# Output of a DFT surrogate for possibly hypothetical materials (not simulated directly)

ML-r2SCAN with HSE06 band edges run on Re/AlGaN2(000-1) (remark: this method failed a lab check) finished: Schottky barrier to the valence band = 2.40 eV
ML-HSE06 run on orthorhombic LiIrSBr2 in #63 finished: below-gap reflectance = 0.168
ML-r2SCAN shifted to the HSE06 gap run on orthorhombic Sr2SiS4 in #36 finished: predicted absorption threshold measured from the band-gap energy = 0.472 eV
ML-r2SCAN run on Zr8InSn3Au2 in P4mm finished: vibrational contribution to the free energy at 600 K = -191 meV/atom
ML-r2SCAN run on monoclinic copper tin antimonide (Cu4SnSb) in #15 finished: compressional wave velocity = 4.17 km/s
ML-r2SCAN+rVV10 run on non-crystalline Ge3Se61Si27Te9 (remark: a learned potential made the glass) finished: ⟨CN⟩ = 2.6
ML-r2SCAN run on trigonal intermetallic ZrTa3Co4Pd4 in #156 finished: energy of the lowest-lying plasmon = 13.6 eV
ML-r2SCAN run on tetragonal ordered LaRu2Ge1.5Si0.5 in #115 finished: C11 = 228 GPa